Approximate values: calculated results with some random noise added.

For the VBO (In0.5Al0.5As0.3125Sb0.6875 − GaSb) for the In0.5Al0.5As0.3125Sb0.6875/GaSb interface on a (001) GaSb substrate, the approximate HSE06 + spin-orbit coupling value is -0.24 eV.
For reference, the approximate dielectric-dependent hybrid + spin-orbit coupling VBO (KTaO3 − CaSnO3) for KTaO3/CaSnO3 on SrTiO3(001) is 0.39 eV.
Based on approximate HSE06 + spin-orbit coupling, the VBO (In0.375Al0.625P − AlAs0.8125P0.1875) for the In0.375Al0.625P/AlAs0.8125P0.1875 interface on a (001) GaAs substrate is estimated at about -0.08 eV.
Our approximate HSE06 + spin-orbit coupling estimate of the VBO (Al0.75Ga0.25P − In0.25Ga0.75P) for the Al0.75Ga0.25P/In0.25Ga0.75P interface on a (001) In0.25Ga0.75P substrate is -0.4 eV.
With exchange and correlation described by approximate HSE06 + spin-orbit coupling, the VBO (In0.3125Al0.6875As0.6875P0.3125 − AlAs) for the In0.3125Al0.6875As0.6875P0.3125/AlAs interface on a (110) GaAs substrate is 0.19 eV.
Going by approximate HSE06 + spin-orbit coupling, the VBO (AlP − AlAs) for the AlP/AlAs interface on a (110) AlP substrate should be about -1.0 eV.
Note on InAs0.1875P0.8125/In0.875Al0.125As0.25P0.75 on InP(110): VBO (InAs0.1875P0.8125 − In0.875Al0.125As0.25P0.75) with approximate HSE06 + spin-orbit coupling is about -0.4 eV.
Here the VBO (Al0.125Ga0.875As − GaAs) for the Al0.125Ga0.875As/GaAs interface on a (001) GaAs substrate is given by approximate HSE06 + spin-orbit coupling as about -0.21 eV.
Next is the GaAs/In0.5Ga0.5As0.25P0.75 interface on a (001) GaAs substrate, where approximate HSE06 + spin-orbit coupling puts the VBO (GaAs − In0.5Ga0.5As0.25P0.75) at 0.3 eV.
What does approximate HSE06 + spin-orbit coupling give for the VBO (InAs0.0625Sb0.9375 − Hg0.25Mg0.75Te) of InAs0.0625Sb0.9375/Hg0.25Mg0.75Te on Hg0.25Mg0.75Te(110) (remark: a layer has next to no gap)? 1.0 eV.
The approximate HSE06 + spin-orbit coupling functional places the VBO (In0.0625Al0.9375P − GaAs0.5625P0.4375) for the In0.0625Al0.9375P/GaAs0.5625P0.4375 interface on a (001) In0.0625Al0.9375P substrate at -1.0 eV.
In the case of the In0.0625Ga0.9375N/In0.1875Al0.4375Ga0.375N interface on a (10−10) GaN substrate (remark: this method failed a lab check: barrier for holes), the VBO (In0.0625Ga0.9375N − In0.1875Al0.4375Ga0.375N) from approximate HSE06 + spin-orbit coupling is about 0.33 eV.
The entry for the Mg0.25Zn0.75O/ZnO interface on a (10−10) GaN substrate (remark: this method failed a lab check: barrier for holes) records the approximate HSE06 + spin-orbit coupling VBO (Mg0.25Zn0.75O − ZnO) as 0.06 eV.
The approximate dielectric-dependent hybrid + spin-orbit coupling value of the VBO (LaAl0.5Sc0.5O3 − KNbO3) for the LaAl0.5Sc0.5O3/KNbO3 interface on a (001) NaTa0.75Nb0.25O3 substrate is about 0.13 eV.
